hafnium monosilicide (HfSi) (Pnma, #62), one silicon and one hafnium atom with their lattice sites swapped, charge: 0 by ML-DFT (r2SCAN) → close anti-site pair energy 6.07 eV
V2TaMo (Fm-3m) by ML-r²SCAN, quasi-harmonic to first order → r²SCAN orientation-averaged coefficient of linear thermal expansion at 300 K 6.7 ppm/°C